Estimated by a model fitted to DFT

Pm-3m HfIr3(111) on R-3c RhF3(01-12) by ML-predicted r2SCAN+rVV10 (remark: this method failed a lab check: work of separation) => work of separation 2.25 J/m²
Pm-3n Nb3Au(100) on I-42d CaGeN2(110) by ML-predicted r2SCAN+rVV10 (remark: this method failed a lab check: work of separation) => work of separation 3.12 J/m²
Be(0001) deposited on CdTe(111)A by ML-predicted r2SCAN+rVV10 (remark: this method failed a lab check: work of separation) => work of separation 0.61 J/m²
Sc(0001) on B2O3(01−11) (trigonal boria structure) by ML-predicted r2SCAN+rVV10 (remark: this method failed a lab check: a work of adhesion's change between two substrates) => work of separation 1.37 J/m²
Fm-3m Th(111) on Fm-3m Co2MnSi(111) by ML-predicted r2SCAN+rVV10 => work of separation 3.98 J/m²
SiTe2(0001) deposited on ZrSi2(010) by ML-predicted r2SCAN+rVV10 => work of separation 2.15 J/m²
RuB2(110) deposited on Ta2C(0001) by ML-predicted r2SCAN+rVV10 => work of separation 5.76 J/m²
VTc(100) deposited on PbS(110) by ML-predicted r2SCAN+rVV10 (remark: this method failed a lab check: work of separation) => work of separation 2.78 J/m²
Cu2ZnGeTe4(001) deposited on PbClF(001) by ML-predicted r2SCAN+rVV10 => work of separation 0.36 J/m²
ZrSi2(010) deposited on NbTe2(10-1) by ML-predicted r2SCAN+rVV10 => work of separation 1.51 J/m²
CaAg(111) deposited on Pd13Te3(111) by ML-predicted r2SCAN+rVV10 => work of separation 2.89 J/m²
InBi(001) deposited on KBr(100) by ML-predicted r2SCAN+rVV10 (remark: this method failed a lab check: work of separation) => work of separation 0.25 J/m²